These calculated values have been blurred a little, so none is exact.

With the approximate HSE functional, the barrier to migration in the [0 0 1] direction for Va_{Ge}-mediated W_{Ge} diffusion in GeO₂ (germanium dioxide) (#136, rutile, q=-2) works out to about 4.4 eV.
According to approximate r²SCAN, the solute energy relative to the main interface site (substituted for Ge, second atomic layer on the Si₀.₅Ge₀.₅ side) for substitutional S on Ge or Si sites at the Si₀.₅Ge₀.₅/Si(001) interface (1.69×10¹⁴/cm²) (remark: the alloy is an ordered stand-in) equals about 0.03 eV.
The Arrhenius activation energy for diffusion for Va_{W}-mediated In_{W} diffusion in W (tungsten) (#229, bcc), according to approximate r²SCAN, is 5.2 eV.
Approximate HSE | Va_{O}-mediated F_{O} diffusion in ZrO₂ (zirconia) (#14, monoclinic, q=+3) (remark: The guest and the vacancy have formal charges of one sign, so they may repel, and be kept together only by the definition) | highest solute-jump saddle-point energy Esp | 0.92 eV
For the K₀.₅Ag₀.₅Nb₀.₇₅Sb₀.₂₅O₃/lead zirconate interface, (001) orientation, at the in-plane lattice constant of PrScO₃, the barrier height for holes going from K₀.₅Ag₀.₅Nb₀.₇₅Sb₀.₂₅O₃ to PbZrO₃ expected from approximate dielectric-dependent hybrid+SOC is about -0.56 eV.
If you need the work of adhesion Wad for rigid separation for Sb3Be on amorphous SiO2 (remark: a learned potential made the glass), approximate r²SCAN gives about 0.58 J/m².
With approximate HSE06+SOC, the barrier height for holes going from AlAs to AlAs₀.₅₆₂₅P₀.₄₃₇₅ for AlAs/AlAs0.5625P0.4375 on GaAs(001) is 0.36 eV.
Turning to Ga on Zr's site next to Nb on Zr's site in monoclinic ZrO2 (P21/c), the approximate HSE binding energy Eb for neutral pair from neutral constituents (positive = bound) amounts to about 3.7 eV.
Property: binding energy Eb for Fermi energy at the conduction band edge (positive = bound); system: As on C's site next to Sn on C's site in C (Fd-3m) (remark: As_C–Sn_C(0) may not be converged); approximate HSE value: -2.35 eV.
The approximate HSE functional places the binding energy Eb for neutral pair from neutral constituents (positive = bound) for a complex of an indium-for-gallium substitution and a nitrogen-for-oxygen substitution in beta-gallium oxide (#12) at about -0.15 eV.
Density functional theory with approximate PBE0 puts the binding energy Eb for Si_{Hf}[1-] + Va_{O}[0] → (Si_{Hf}–Va_{O})[1-] (positive = bound) for a complex of a silicon-for-hafnium substitution and a vacant oxygen site in monoclinic hafnium oxide (#14) at about 0.41 eV.
Entry for arsenic diffusing interstitially in AlN (aluminum nitride) (#186, wurtzite, q=-1): approximate HSE migration barrier for 3D diffusion = about 1.8 eV.
Result for In₀.₅Ga₀.₅P on GaAs(001) with H incorporated interstitially at the interface (1.56×10¹⁴/cm²), approximate HSE level, shift in band alignment of In₀.₅Ga₀.₅P with respect to GaAs: 0.0 eV.
The short answer is that the approximate HSE binding energy Eb for neutral pair from neutral constituents (positive = bound) for Be on Ga's site next to Te on As's site in CuAu-I ordered InGaAs2 (P-4m2, an ordered alloy) is 1.35 eV.
Method: approximate r²SCAN; property: solute energy relative to the main interface site (substituted for P, second atomic layer on the InP side); structure: the C-on-As or C-on-P substitutional defect at the interface of In₀.₅Al₀.₅As on (001) InP (1.43×10¹⁴/cm²); value: about 0.19 eV.
For Pt alloyed with Ca (T = 850 K), the approximate r²SCAN grain boundary segregation free energy is about -0.79 eV.
Approximate r²SCAN | Va_{Ni}-mediated Mg_{Ni} diffusion in Ni (nickel) (#225, fcc) | energy of vacancy formation | about 1.23 eV
For the Zn-on-Ga or Zn-on-In substitutional defect at the interface of In₀.₂₅Ga₀.₇₅N on (0001) GaN (2.85×10¹⁴/cm²), the E(solute at interface) − E(solute in bulk GaN) at the approximate HSE level of theory is about -0.14 eV.
